Estimates, from a fitted model

For each compound: ML-estimated Debye characteristic temperature [K]; ML-estimated melting point [kelvins]; ML-estimated enthalpy of formation [eV/atom]; ML-estimated atomic volume [Å³/atom]; ML-estimated thermal conductivity [W/(m K)]
AgSO2, 200 649 -0.87 15.12 0.9
Al0.998Sc0.002HO2, 1000 1460 -2.60 7.20 10
RbCoP [P4/nmm], 220 1122 -0.50 25.4 10
SnFeTe2, 170 961 -0.20 26.6 1.8
Si4PbNi4 [P42/nmc], 390 1190 -0.32 13.83 26
C14Se3N2O8, 200 474 -0.09 15.47 2.6
Sr2BeI6, 120 808 -1.54 39.7 0.57
V0.01Ta0.99C0.969, 600 4037 -0.74 10.99 51
TbTi2SiC [Cmcm], 480 2083 -0.76 16.13 17
K2CdBr4, 140 762 -1.66 33.9 0.76
RbGaTe2, 150 1012 -0.83 35.5 1.2
NaSb4Te3O12, 260 957 -1.36 16.14 1.2
Sr2YVO6, 460 2153 -3.27 14.21 2.9
Na2Zn2P3NO9, 450 1169 -2.24 12.21 1.7
CePtAu, 170 1719 -0.90 21.5 13
LaNi2Sb2, 270 1642 -0.74 19.87 16
Rh5Sn3, 290 1682 -0.48 16.02 10
Ba2Co5Ge4, 280 1316 -0.35 18.77 5.8
Na0.36Ca0.64Cu3Ru4O12, 520 1494 -1.23 10.16 5.9
LaRhAl4O2, 420 1777 -1.81 15.31 15
BaGa0.7Mn0.3Ge, 230 1199 -0.57 27.3 1.1
YbPdCo, 210 1320 -0.49 16.74 16
CaP3Ir [I4mm], 360 1584 -0.88 17.54 5.4
SiV7, 490 2024 -0.27 13.43 13